ML estimates for real and hypothetical materials (not first-principles results).

| formula | theory | remark | work of separation [J/m²] |
|---|---|---|---|
| rhombohedral PtTe(0001) on an anti-ThCr2Si2-type Gd2BiO2(001) substrate | ML-r2SCAN+rVV10 | this method failed a lab check | 1.96 |
| MgCu2-type ZrW2(111) on a cubic barium oxide (100) substrate | ML-r2SCAN+rVV10 | this method failed a lab check | 2.10 |
| orthorhombic strontium zinc oxide (100) on a cubic ScPdSb(110) substrate | ML-r2SCAN+rVV10 | this method failed a lab check | 1.43 |
| hexagonal niobium disilicide (0001) on a cubic TaIr3(111) substrate | ML-r2SCAN+rVV10 | this method failed a lab check | 5.46 |